Values estimated by a neural network.

When Sr2MgZn6 (P-3m1) is calculated with ML-r2SCAN, the plasma frequency is 5.02 eV.
We ran ML-r2SCAN on an Al3Pb electrode on a-HfSiO4, with 4.5 interfacial O atoms per nm² (remark: a learned potential made the glass; this method failed a lab check) and found that its effective work function is 3.99 eV.
When orthorhombic W5Sc (#65) is calculated with ML-r2SCAN, the plasma frequency is 5.10 eV.
When the Y5Si3/N-terminated diamond (110) interface is calculated with ML-r2SCAN with HSE06 band edges (remark: this method failed a lab check), the electron barrier is 2.58 eV.
When monoclinic InAlY4Se9 (#14) is calculated with ML-r2SCAN, the bulk modulus is 55 GPa.
We ran ML-r2SCAN on a Zn3Sn electrode on a-HfO2 (remark: a learned potential made the glass; this method failed a lab check) and found that its effective work function is 3.99 eV.
We ran ML-r2SCAN on the (130) surface of Ti2SbCu (Cmcm) and found that its adsorption energy of OH by r2SCAN is -2.02 eV.
When tetragonal Al6CuSi2Ag8Sn16 (#131) is calculated with ML-r2SCAN, the predicted band gap is 0.00 eV.
When Pm-3m Ni3Ge(100) on C2/c CaGa4O7(20-1) is calculated with ML-r2SCAN+rVV10 with HSE06 band edges (remark: this method failed a lab check), the electron barrier is 1.27 eV.
We ran an ML model of a dielectric-dependent hybrid+SOC on the junction between PbHfO3 and PbZr0.75Sn0.25O3, strained to PbSnO3 (001) (remark: this method failed a lab check) and found that its hole barrier from the first layer into the second is 0.09 eV.
We ran ML-r2SCAN+rVV10 on orthorhombic Y3Ge5 (010)/monoclinic Ta2O5 (100) (remark: this method failed a lab check) and found that its work of separation is 1.25 J/m².
We ran ML-RPBE on the (101) face of orthorhombic Fe2LaGeC (#63) and found that its adsorption energy of C by RPBE is 1.74 eV.